Machine-learning estimates, not calculations

{"compound": "tetragonal V5Si3(110)/tetragonal MoO2(100)", "method": "surrogate r²SCAN+rVV10", "interfacial work of separation [J/m^2]": 3.46}
{"compound": "TaN(10-11) (P-62m)/cubic TbHg(110)", "method": "surrogate r²SCAN+rVV10", "interfacial work of separation [J/m^2]": 2.77}
{"compound": "hexagonal VP(10-10)/tetragonal WB(001)", "method": "surrogate r²SCAN+rVV10", "interfacial work of separation [J/m^2]": 3.87}
{"compound": "P42/mnm TaO2(110) on Fm-3m SrF2(110)", "method": "surrogate r²SCAN+rVV10", "remark": "this method failed a lab check: work of separation", "interfacial work of separation [J/m^2]": 1.06}
{"compound": "cubic Ni3Ge(111)/cubic PbSe(111)", "method": "surrogate r²SCAN+rVV10", "remark": "this method failed a lab check: work of separation", "interfacial work of separation [J/m^2]": 1.05}
{"compound": "Tl(0001) coating on HfO2(001) (baddeleyite type)", "method": "surrogate r²SCAN+rVV10", "remark": "this method failed a lab check: a work of adhesion's change between two substrates", "interfacial work of separation [J/m^2]": 0.56}
{"compound": "tetragonal BaNb7O9(001)/c-BN(110)", "method": "surrogate r²SCAN+rVV10", "remark": "this method failed a lab check: work of separation", "interfacial work of separation [J/m^2]": 1.11}
{"compound": "In(101) coating on Sr-terminated orthorhombic perovskite-type SrHfO3(101)", "method": "surrogate r²SCAN+rVV10", "remark": "this method failed a lab check: a work of adhesion's change between two substrates", "interfacial work of separation [J/m^2]": 0.71}